Estimated by a model fitted to DFT

zinc-blende GaP, Br on the P site paired with Te on the P site | ML-HSE06 (remark: shallow levels aren't counted) | ε(+3/+2) referenced to the valence band edge: 1.21 eV
HfO2 (Pca21), interstitial Fe next to interstitial Li | ML-estimated HSE06 (remark: shallow levels aren't counted) | +3/+2 level relative to the VBM: 2.57 eV
α-Al2O3, single Fe atom replacing Al and one S atom in place of a host O atom side by side | ML-predicted HSE06 (remark: shallow levels aren't counted) | ε(+3/+2) referenced to the valence band edge: 0.82 eV
Hf0.5Zr0.5O2 in hafnia's polar orthorhombic form, with Hf and Zr in alternate (001) planes, F at an interstitial site in the first coordination shell of a single Na atom replacing Zr | surrogate HSE06 (remark: shallow levels aren't counted) | 0/-1 ionization level above the VBM: 1.07 eV
fluorite CaF2, substitutional C on the F sublattice next to P on the Ca site | estimated HSE06 (remark: shallow levels aren't counted) | transition level above valence band (+2/+1): 4.46 eV
hafnon (HfSiO4), F_i interstitial beside silicon substituting for hafnium | ML-predicted HSE06 (remark: shallow levels aren't counted) | E(+2/+1) − E_VBM: 0.06 eV
zinc-blende InP, Ba on In's site next to N on P's site | surrogate HSE06 (remark: shallow levels aren't counted) | ε(+1/0) above the valence band maximum: 0.17 eV
3C-SiC, B on C's site next to Ge on Si's site | estimated HSE06 (remark: shallow levels aren't counted) | thermodynamic charge transition level (+1/0) from the valence band: 0.16 eV